Estimates for ideal, clean interfaces

| formula | method | remark | work of separation [J/m²] |
|---|---|---|---|
| Ti₃AlC(111) [Pm-3m]/MgGeP₂(100) [I-42d] interface | ML-estimated r2SCAN+rVV10 | this method failed a lab check: work of separation | 3.01 |
| SrCaSi(001) [Pnma]/Sc₂O₂S(0001) [P6₃/mmc] interface | ML-estimated r2SCAN+rVV10 | - | 0.76 |
| P-4m2 InGaAs2(100) [zincblende (110)] on I4/mmm Th2N2Te(101) | ML-estimated r2SCAN+rVV10 | - | 0.69 |
| ZnPtF₆(01-12) [R-3]/MoS₂(0001) [P6₃/mmc] interface | ML-estimated r2SCAN+rVV10 | - | 0.23 |
| Ni₃P(100) [I-4]/Ta₂Si(211) [I4/mcm] interface | ML-estimated r2SCAN+rVV10 | - | 4.32 |
| CoAl(110)/B-terminated ScB₂(11−21) (aluminium diboride structure) interface | ML-estimated r2SCAN+rVV10 | this method has passed no lab check, and failed one on pairs that react | 4.1 |
| P63/mmc PdTe(10-10) on Pm-3m KMgH3(110) | ML-estimated r2SCAN+rVV10 | this method failed a lab check: work of separation | 0.6 |
| NbP(103) [I4₁md]/GaF₃(01-12) [R-3c] interface | ML-estimated r2SCAN+rVV10 | this method failed a lab check: work of separation | 0.57 |
| CaGa₄O₇(100) [C2/c]/Al₄CO₄(010) [Cmc2₁] interface | ML-estimated r2SCAN+rVV10 | - | 1.89 |
| Fd-3m ZrMo2(111) on Pmmn TaNi3(010) | ML-estimated r2SCAN+rVV10 | - | 5.35 |
| Pb(111) [Fm-3m]/Mg₄Ta₂O₉(0001) [P-3c1] interface | ML-estimated r2SCAN+rVV10 | this method failed a lab check: work of separation | 0.52 |
| Pm-3m PrB6(111) on Pnma SrCaGe(100) | ML-estimated r2SCAN+rVV10 | this method failed a lab check: work of separation | 0.95 |
| TaC(100) [Fm-3m]/La₂GeI₂(0001) [R-3m] interface | ML-estimated r2SCAN+rVV10 | this method failed a lab check: work of separation | 0.44 |
| CoGa(111) [Pm-3m]/LaBi(100) [Fm-3m] interface | ML-estimated r2SCAN+rVV10 | - | 2.18 |
| ScRh₃(110) [Pm-3m]/NaInSe₂(01-12) [R-3m] interface | ML-estimated r2SCAN+rVV10 | this method failed a lab check: work of separation | 2 |
| HoTl(111) [Pm-3m]/CdTe(111)B [F-43m] interface | ML-estimated r2SCAN+rVV10 | this method failed a lab check: work of separation | 1.58 |